{"formula": "Cs3ScBi2", "sg": "Ibam", "case": "(110) surface, from the bulk band edges", "xc": "ML-r2SCAN meta-GGA", "ionization potential (IP) [eV]": 1.87}
{"formula": "Ac1 Al1 O6 Sr1 Ti1 (101)", "sg": "P4/nmm", "case": "from the bulk band edges", "xc": "ML-HSE06 hybrid DFT", "ionization potential (IP) [eV]": 6.16}
{"formula": "NaCaAlSi2O7", "sg": "Cmm2", "case": "(011) surface, from the bulk band edges", "xc": "ML-HSE06 hybrid DFT", "ionization potential (IP) [eV]": 8.06}
{"formula": "Ga2 In2 O11 V2 (01-11)", "sg": "P321", "case": "from the bulk band edges", "xc": "ML-r2SCAN meta-GGA", "ionization potential (IP) [eV]": 8.20}
{"formula": "BaMgTiTe4", "sg": "I-4", "case": "(103) surface, from the bulk band edges", "xc": "ML-r2SCAN+rVV10", "ionization potential (IP) [eV]": 5.41}
{"formula": "BaLaAgO3", "sg": "P21/m", "case": "(100) surface, from the bulk band edges", "xc": "ML-HSE06 hybrid DFT", "ionization potential (IP) [eV]": 4.26}
{"formula": "Ag3 As1 O4 (110)", "sg": "Pmn2_1", "case": "from the bulk band edges", "xc": "ML-HSE06 hybrid DFT", "ionization potential (IP) [eV]": 6.63}
{"formula": "As1 Er1 S3 (001)", "sg": "Pnma", "case": "from the bulk band edges", "xc": "ML-r2SCAN+rVV10", "remark": "4f levels left out", "ionization potential (IP) [eV]": 5.95}
{"formula": "Au2 O5 Pt1 Zr1 (101)", "sg": "Pnma", "case": "from the bulk band edges", "xc": "ML-HSE06 hybrid DFT", "ionization potential (IP) [eV]": 6.16}
{"formula": "H6 K2 Mg2 Ni1 (011)", "sg": "Pnma", "case": "from the bulk band edges", "xc": "ML-HSE06 hybrid DFT", "ionization potential (IP) [eV]": 2.98}
{"formula": "Ag2 O3 Si1 (110)", "sg": "Aem2", "case": "from the bulk band edges", "xc": "ML-HSE06 hybrid DFT", "ionization potential (IP) [eV]": 6.69}
{"formula": "Cu2 Mg1 S2 Si1 Te2 (100)", "sg": "C2", "case": "from the bulk band edges", "xc": "ML-r2SCAN meta-GGA", "ionization potential (IP) [eV]": 4.74}
{"formula": "Ra2 S4 Zr1 (001)", "sg": "Pnma", "case": "from the bulk band edges", "xc": "ML-HSE06 hybrid DFT", "ionization potential (IP) [eV]": 5.29}
{"formula": "Bi16 O25 (011)", "sg": "P1", "case": "from the bulk band edges", "xc": "ML-r2SCAN meta-GGA", "ionization potential (IP) [eV]": 4.97}
{"formula": "Sr4Hf3S10", "sg": "I4/mmm", "case": "(001) surface, from the bulk band edges", "xc": "ML-r2SCAN+rVV10", "ionization potential (IP) [eV]": 4.73}
{"formula": "F8 Sr3 (010)", "sg": "Cm", "case": "from the bulk band edges", "xc": "ML-r2SCAN meta-GGA", "ionization potential (IP) [eV]": 7.92}